Within ML-r2SCAN, TaSnSb (P-3) is found to have an imaginary dielectric function ε_2 (interband only) at 5 eV of 14.3.
V2Mg2CuO8 (C2/c, no. 15) was studied in ML-r2SCAN, where its m_dh* equals 8.2 m₀.
Within ML-r2SCAN, Pd7Cu3Zn2Ca4 (Pnma, no. 62) is found to have a Q_LSP (−ε′/ε″) at 633 nm of 0.37.
Within ML-r2SCAN, CrAlGe (Fdd2) is found to have a mean interband ε″ (800–2500 nm) of 22.8.
SnGaInZnN4 (Pna21, no. 33) was studied in ML-r2SCAN, where its elastic tensor component C13 equals 99 GPa.
Within ML-r2SCAN, a neutral vacant bismuth site in W3Bi15NiCu (Pm-3m, no. 221) (Bi-rich) is found to have an unrelaxed defect formation energy of 1.61 eV.
Ru2VRb4Cs2Cl15 (P-1, no. 2) was studied in ML-r²SCAN+U+rVV10 shifted to the HSE06 gap, where its refractive index along the c axis at 589 nm equals 1.87.
GaZr6Hf (P4/mmm, no. 123) was studied in ML-r2SCAN, where its longitudinal speed of sound equals 4.44 km s⁻¹.
Within ML-r²SCAN shifted to the HSE06 gap, Y2Bi4S9 (Cc) is found to have a refractive index along the c axis at 589 nm of 3.52.
CaGe(AsO4)2 (C2/m) was studied in ML-HSE06, where its reflectivity below the band gap equals 0.076.
A (001) slab of TbLiP2S6 (P-1, no. 2) (from the bulk band edges) was studied in ML-r2SCAN (remark: 4f levels left out), where its E_vac − E_CBM equals 3.82 eV.
Yb3PaTi2Cr6Si8 (I4/mmm) was studied in ML-r2SCAN, where its elastic tensor component C44 equals 76.0 GPa.
LaCuCr2B8 (P2/m) was studied in ML-r2SCAN, where its largest on-site spin moment (sphere-integrated) equals 1.90 μB.
Within ML-r2SCAN, V3Hf2Ge4 (P21/c, no. 14) is found to have an E_coh per atom of 5.32 eV per atom.
Within ML-r²SCAN and r²SCAN+rVV10, V2HgO2F8 (P-1, no. 2) is found to have a highest infrared-active longitudinal optical mode frequency of 1111 1/cm.
Within ML-r²SCANh, of the electrons alone, at long wavelengths, Al3InGaBi3S12 (P1) is found to have a refractive index anisotropy (Δn) of 0.154.
Within ML-r²SCAN+rVV10, TiFrCsTe3 (C2/m, no. 12) is found to have a m_dh* of 2.53 m₀.
Within ML-r2SCAN, Ca19Mg3Ga13Cu3 (P4/m) is found to have an imaginary dielectric function ε_2 (interband only) at 5 eV of 4.62.
Bi2PdZnZr (P4/nmm, no. 129) was studied in ML-r2SCAN, where its imaginary dielectric function ε_2 (interband only) at 1.25 eV equals 32.0.
Within ML-r2SCAN, Li2B3O4F3 (P212121, no. 19) is found to have a largest longitudinal piezoelectric charge coefficient of 2.3 pC/N.
a-Ge-Se-As-Te (24 at.% Se, 22 at.% As and 5 at.% Te, balance Ge) was studied in ML-r²SCAN+rVV10 (remark: a learned potential made the glass), where its mean coordination number equals 3.2.
Within ML-r2SCAN, Li2Te2O7 (Imma, no. 74) is found to have a largest gap in the phonon spectrum of 32 1/cm.
Within ML-r2SCAN, a neutral vacant strontium site in Ti9Sr5 (R-3m, no. 166) (Sr-rich) is found to have an unrelaxed defect formation energy of 1.66 eV.
Within ML-r2SCAN, AlAuSi2 (Cmc21, no. 36) is found to have a K of 96 GPa.